crystal & space group & functional & electron-phonon resistivity at 300 K [μΩ-cm] \\
\hline
Pd$_2$ZrN$_2$ & R$\bar{3}$m & ML-PBEsol + SOC & 38.7 \\
Ba$_2$MgPd$_5$ & I4/m & ML-r2SCAN & 28.7 \\
LuMgGa$_2$ & Fm$\bar{3}$m & ML-r2SCAN & 11.1 \\
CuAuSi & I4/mmm & ML-PBEsol + SOC & 14.1 \\